Formula	Functional	Remark	Volumetric mass density [g cm⁻³]
B-Hf glass (43 at.% Hf, balance B)	ML-DFT-r2SCAN	a learned potential made the glass	11.1
Bi-Ge-Sb-As glass (23 at.% Ge, 17 at.% Sb and 11 at.% As, balance Bi)	ML-r2SCAN+rVV10	a learned potential made the glass	6.9
amorphous Cu68Zr22Lu10 oxide	ML-r2SCAN+rVV10	a learned potential made the glass	6.2
silicon gallium oxide glass (Si0.85Ga0.15O1.925)	ML-r2SCAN+rVV10	a learned potential made the glass	2.5
tin germanium barium oxide glass (Ge/(Sn+Ge+Ba) = 0.36, Ba/(Sn+Ge+Ba) = 0.22)	ML-r2SCAN+rVV10	a learned potential made the glass	5.4
Co-Cr-B glass (19 at.% Cr and 18 at.% B, balance Co)	ML-DFT-r2SCAN	a learned potential made the glass	7.9
In-Al-La-O glass (cation ratio In:Al:La = 62:22:16)	ML-r2SCAN+rVV10	a learned potential made the glass	6.1
Te-Se-Sb-Si glass (25 at.% Se, 24 at.% Sb and 22 at.% Si, balance Te)	ML-r2SCAN+rVV10	a learned potential made the glass	4.6
Al-Te-As-Sb glass (28 at.% Te, 21 at.% As and 7 at.% Sb, balance Al)	ML-r2SCAN+rVV10	a learned potential made the glass	4.6
gallium germanium titanium oxide glass (Ge/(Ga+Ge+Ti) = 0.18, Ti/(Ga+Ge+Ti) = 0.07)	ML-r2SCAN+rVV10	a learned potential made the glass	5.0
amorphous Zr45Zn23In20Ni12 oxide	ML-r2SCAN+rVV10	a learned potential made the glass	5.8
bismuth niobium tantalum strontium oxide glass (Nb/(Bi+Nb+Ta+Sr) = 0.14, Ta/(Bi+Nb+Ta+Sr) = 0.1, Sr/(Bi+Nb+Ta+Sr) = 0.06)	ML-r2SCAN+rVV10	a learned potential made the glass	7.8